formula; symmetry; case; theory; remark; (1+/0) level relative to the valence band maximum [eV]
RhIn2AlS6; P2_1/m, monoclinic; substitutional zirconium on the aluminum site (Zr_{Al}); ML-r2SCAN+rVV10 with HSE06 band edges; further charges may be stable; 1.73
Nb2SiTe4; P21/c; Br on Te's site; ML-r2SCAN+rVV10 with HSE06 band edges; further charges may be stable; 0.23
VIrP2O7; Imma, orthorhombic; substitutional fluorine on the oxygen site (F_{O}); ML-HSE06; further charges may be stable; 1.47
GaAl3P4; P-43m; Zr on Ga's site; ML-r2SCAN with HSE06 band edges; further charges may be stable; 1.53
LiTaO3; R3c; interstitial O; ML-r2SCAN with HSE06 band edges; further charges may be stable; 1.63
half-Heusler ZrRhSb; -; substitutional tellurium on the antimony site (Te_{Sb}); ML-HSE06; further charges may be stable; 1.50
NaPrTe2; Fd-3m; I on Te's site; ML-HSE06; "further charges may be stable; 4f levels left out"; 1.61
sodium yttrium sulfate; I-4, tetragonal; oxygen vacancy (V_{O}); ML-DD-RSH-CAM; further charges may be stable; 3.66